A fitted model's guesses for known or invented materials (not first-principles results)

Formula; Space group; Theory; Elastic shear modulus [GPa]
LaN3Ti2; P2, no. 3; ML-r²SCAN; 90
Al3Ca3Zn2; P63/mmc, no. 194; ML-r²SCAN; 34.6
Cs3In2GaTe6; I4/mcm; ML-r²SCAN+rVV10; 11.1
AgCo3P4; Pm, no. 6; ML-r²SCAN; 80
AgAlBaIn; P-6, no. 174; ML-r²SCAN+rVV10; 19.4
HfVSi; I4/mmm; ML-r²SCAN; 86
Co2GaGd2; Immm, no. 71; ML-r²SCAN; 28.8
C7Cd3Mo6Ti3; P-6m2, no. 187; ML-r²SCAN; 103
HfSiZr; I4mm, no. 107; ML-r²SCAN; 72
Zr4CoSi8Ge6Pt7; P63mc; ML-r²SCAN; 69
cobalt(II) tantalate; Pbcn, no. 60; ML-HSE06; 77
Pt2Sc5; C2/c, no. 15; ML-r²SCAN; 23.1
BeTe2Zn; I-42d, no. 122; ML-r²SCAN; 32.8
Ir4Ni5; P21, no. 4; ML-r²SCAN; 118
Au6CoRu3SrTa; Cmm2, no. 35; ML-r²SCAN; 43.8
Ag13Mg2Sc3SrZn2; P-6m2, no. 187; ML-r²SCAN+rVV10; 25.2
Ba6N9Sn6W; R-3m, no. 166; ML-r²SCAN; 23.0
Cu2Zn; Cmcm, no. 63; ML-r²SCAN; 45.6
In2Ni2O7; Fd-3m, no. 227; ML-r²SCAN+U; 120
AsCu3O4; I-42m, no. 121; ML-r²SCAN; 21.6
Ca5N14Zr9; C2/m, no. 12; ML-r²SCAN; 143
Sr2Ag2SbP; P-6m2; ML-r²SCAN+rVV10; 32.2
AgCaIn2Ir4; P-6m2, no. 187; ML-r²SCAN; 48.5
In2La4N3Sr; R-3m, no. 166; ML-PBEsol; 32.8
C3NS4Y8; R-3m, no. 166; ML-r²SCAN; 84
Rb5ErBr8; C2/m; ML-r²SCAN+rVV10; 6.1
AgK2Li3O4Rb2; P1, no. 1; ML-r²SCAN+rVV10; 17.1
scandium monoselenide; P21/m, no. 11; ML-r²SCAN+rVV10; 44.9
Ca2Zn15Ga3Cu6Au8; P4/nmm; ML-r²SCAN; 26.1
V24CrFe20W3; P3121; ML-r²SCAN; 96
KScSe; P4/nmm, no. 129; ML-r²SCAN; 10.6
LaPd2Sb2; I4/mmm; ML-r²SCAN; 28.4